{"compound": "Hf2Ta4Cu2Pd4O23", "space_group": "Pm", "method": "ML-r²SCAN", "remark": "without LO-TO splitting", "highest zone-center phonon frequency [cm⁻¹]": 842}
{"compound": "CsRbH28C24N14O6", "space_group": "P-1", "method": "ML-HSE06", "predicted band gap [eV]": 4.10}
{"compound": "Os(0001)/LiNbO3(11−20) (lithium niobate structure)", "method": "ML-r2SCAN+rVV10 with HSE06 band edges", "electron barrier [eV]": 1.36}
{"compound": "interface between Ti0.6Al0.4O1.31N0.33 and 4H-SiC", "method": "ML-r2SCAN with hybrid band edges", "remark": "a learned potential made the glass; this method failed a lab check", "electron barrier [eV]": -0.50}
{"compound": "FrCs3Sb6", "space_group": "R32", "method": "ML-r2SCAN+rVV10", "hole mass [m_e]": 1.90}
{"compound": "Cu2Si3O8", "space_group": "P6_3mc", "method": "ML-r2SCAN+U", "shear modulus [GPa]": 73}
{"compound": "cubic InSb(110)/cubic HoNiSb(100) junction", "method": "ML-r2SCAN+rVV10", "remark": "this method failed a lab check", "work of separation [J/m²]": 1.59}
{"compound": "crystalline RuPt electrode on HfSiO4, with 7 interfacial O atoms per nm²", "method": "ML-r²SCAN", "remark": "a learned potential made the glass", "unrelaxed work of separation [J/m²]": 0.90}
{"compound": "W(110)/ZnF2(110) (rutile structure)", "method": "ML-r2SCAN+rVV10", "remark": "this method failed a lab check", "work of separation [J/m²]": 1.07}
{"compound": "Co5Ag2Rh4", "space_group": "Immm", "system": "(101) surface", "method": "ML-r²SCAN", "work function [eV]": 4.57}
{"compound": "melt-quenched amorphous La0.61Nb0.26Ti0.13O1.825", "method": "ML-r2SCAN+rVV10", "remark": "a learned potential made the glass", "Young's modulus [GPa]": 83}
{"compound": "Cs4Zn8Te5Se7", "space_group": "P1", "system": "temperature: 300", "method": "ML-r²SCAN", "mean lattice thermal conductivity with one isotope of each element at 300 K by the Boltzmann equation in r2SCAN [W/(m K)]": 0.60}